ML estimates for materials that may not exist.

Calculations on Sc6Ge2VS6 (space group No. 225) with ML-r2SCAN yield a largest sphere-integrated spin magnetisation of 2.2 Bohr magnetons.
Calculations on Nb8Cr3Si6GeRh3 (space group No. 194) with ML-r2SCAN yield a largest sphere-integrated spin magnetisation of 2.1 Bohr magnetons.
Calculations on V4Ga4Fe4GeRu3 (space group No. 160) with ML-r2SCAN yield a largest sphere-integrated spin magnetisation of 1.5 Bohr magnetons.
With ML-r2SCAN, we obtain for Rh4PuB4 (space group No. 86) a largest sphere-integrated spin magnetisation of 4.8 Bohr magnetons.
With ML-r2SCAN+U, we obtain for Mo3Ta3Sr8As2O24 (space group No. 19) a largest sphere-integrated spin magnetisation of 0.9 Bohr magnetons.
With ML-r2SCAN+U, we obtain for Ni3Ti2NaK3O9 (space group No. 5) a largest sphere-integrated spin magnetisation of 1.6 Bohr magnetons.
Calculations on C16H20Bi4MoN4O20 (space group No. 121) with ML-r2SCAN+rVV10 yield a largest sphere-integrated spin magnetisation of 0.7 Bohr magnetons.
Calculations on RuCo2HfSi (space group No. 123) with ML-r2SCAN yield a largest sphere-integrated spin magnetisation of 0.9 Bohr magnetons.